| Formula | Symmetry | System | Method | Remark | Result |
|---|---|---|---|---|---|
| amorphous Ca72Si20Zr8 | - | - | ML-r2SCAN | a learned potential made the glass | formation energy -0.11 eV/atom |
| InHf<sub>3</sub>C | Pm-3m | In–Hf antisite pair, charge: 0 | ML-r2SCAN | - | energy to exchange two nearby atoms 3.32 eV |
| CaLa2Ag6 | P6/mmm | - | ML-r2SCAN | - | shear modulus 15.0 GPa |
| SnCd<sub>2</sub>SiP<sub>4</sub> | I-4 | Cd-site Mg | ML-HSE06 | further charges may be stable | transition level above valence band (0/-1) 2.25 eV |
| Zn3Sc2Se6 | C2 | - | ML-r2SCAN+rVV10 | - | shear modulus 25.2 GPa |
| Mn<sub>3</sub>Bi<sub>2</sub>Te<sub>3</sub>O<sub>18</sub> | P321 | - | ML-r2SCAN+rVV10 | - | estimated band gap 1.86 eV |
| Mo<sub>3</sub>Sn<sub>3</sub>NiAl<sub>2</sub> | F-43m | - | an ML model of a calculation of effective masses (r2SCAN on HSE06's structure, without spin-orbit coupling) | - | mean hole mass 1.09 mₑ |
| SnHfLu<sub>2</sub>O<sub>7</sub>(001) surface | Pnma | - | ML-r2SCAN | - | ionization energy 6.15 eV |
| Fm-3m Pt(100) on P21/c SrBiO3(010) | - | - | ML-r2SCAN+rVV10 | this method failed a lab check | work of separation 2.13 J/m² |
| SiSbAs | Pbam | As-site C | ML-HSE06 | further charges may be stable | transition level above valence band (0/-1) 0.23 eV |
| beryllium titanate (BeTiO<sub>3</sub>) | R3c | Ti-site Pb | an ML model of the study of a defect (r2SCAN, against HSE06's band edges) | further charges may be stable | defect's formation energy in mid-gap, under the growth that favours it 2.43 eV |
| amorphous Al<sub>0.56</sub>Zn<sub>0.44</sub>O<sub>1.28</sub> | - | - | ML-r2SCAN+rVV10 | a learned potential made the glass | density 4.00 g/cm³ |
| amorphous Si<sub>0.65</sub>Al<sub>0.29</sub>B<sub>0.06</sub>O<sub>1.825</sub> | - | - | ML-r2SCAN | a learned potential made the glass | static dielectric constant 4.56 |
| zinc metatitanate (ZnTiO<sub>3</sub>) | R3c | at T = 300 K | ML-r2SCAN | - | isotopically pure lattice thermal conductivity 5.4 W/(m K) |
| C2H3O7PU | P2_1/c | - | ML-HSE06, on the structure from r2SCAN+U | - | electronic permittivity 2.85 |
| Al3B7As4P6 | P1 | - | ML-r2SCAN+rVV10 | without LO-TO splitting | top optical phonon 754 cm-1 |